Machine-learning estimates, not calculations

4H-SiC (P6_3mc, #186), B–Ni defect pair (B(Si)–Ni(i)) by surrogate HSE06 hybrid DFT (remark: shallow levels aren't counted) => transition level ε(0/-) measured from the VBM 1.89 eV
θ-Al2O3, F–Al defect pair (F(O)–Al(i)) by ML-predicted HSE06 hybrid DFT => binding energy (energy released on pairing) for Fermi energy at the valence band edge -1.42 eV
HfO2 (Pca21), As on O's site next to a vacancy of Hf by ML-predicted HSE06 hybrid DFT => binding energy (energy released on pairing) for Fermi energy at the conduction band edge 0.3 eV